C4H11Br2N [Pnma] by ML-r²SCAN with spin–orbit coupling → conduction spin splitting 0 meV
CsScP2Se7 [C2] by ML-r²SCAN with spin–orbit coupling → conduction spin splitting 10 meV
Sr5Sb2S2 [P4/mmm] by ML-r²SCAN with spin–orbit coupling → conduction spin splitting 0 meV
CdNa6F8 [Fm-3m, no. 225] by ML-r²SCAN with spin–orbit coupling → conduction spin splitting 0 meV
GaLiNa2P2 [Ibam, no. 72] by ML-r²SCAN with spin–orbit coupling → conduction spin splitting 0 meV
CdSr2Cl6 [C2/m, no. 12] by ML-r²SCAN with spin–orbit coupling → conduction spin splitting 0 meV
In2ZnCO6 [R3, no. 146] by ML-r²SCAN with spin–orbit coupling → conduction spin splitting 0 meV
TcCdH3Cl3 [C2/m, no. 12] by ML-r²SCAN with spin–orbit coupling → conduction spin splitting 0 meV
LaLi3I6 [C2/m, no. 12] by ML-r²SCAN with spin–orbit coupling → conduction spin splitting 0 meV
LaICl2 [P2_1/m, no. 11] by ML-r²SCAN with spin–orbit coupling → conduction spin splitting 0 meV
W2HfO8 [C2/c, no. 15] by ML-r²SCAN with spin–orbit coupling → conduction spin splitting 0 meV
Li6BaO4 [Pnna, no. 52] by ML-r²SCAN with spin–orbit coupling → conduction spin splitting 0 meV
K2RhRu4O8Br2 [R3m, no. 160] by ML-r²SCAN with spin–orbit coupling → conduction spin splitting 0 meV
VSc8Si7O28 [Cm, no. 8] by ML-r²SCAN with spin–orbit coupling → conduction spin splitting 0 meV
Na2MoO9V2 [Cmcm, no. 63] by ML-r²SCAN with spin–orbit coupling → conduction spin splitting 0 meV
BeNaRbF4 [Pnma, no. 62] by ML-r²SCAN with spin–orbit coupling → conduction spin splitting 0 meV
Li8Ta2O9 [P-1] by ML-r²SCAN with spin–orbit coupling → conduction spin splitting 0 meV
RbGeSb [P6_3mc, no. 186] by ML-r²SCAN with spin–orbit coupling → conduction spin splitting 23 meV
MoCa2BaN4 [Pmn2_1, no. 31] by ML-r²SCAN with spin–orbit coupling → conduction spin splitting 0 meV
NaCr5Se8 [C2/m] by ML-r²SCAN with spin–orbit coupling → conduction spin splitting 0 meV
IrGaSe3 [R3m, no. 160] by ML-r²SCAN with spin–orbit coupling → conduction spin splitting 37 meV
RhPbMnF6 [P4/mmm, no. 123] by ML-r²SCAN with spin–orbit coupling → conduction spin splitting 0 meV
LaSiAsP2 [Pna2_1, no. 33] by ML-r²SCAN with spin–orbit coupling → conduction spin splitting 0 meV
TiMgN2 [Pnma, no. 62] by ML-r²SCAN with spin–orbit coupling → conduction spin splitting 0 meV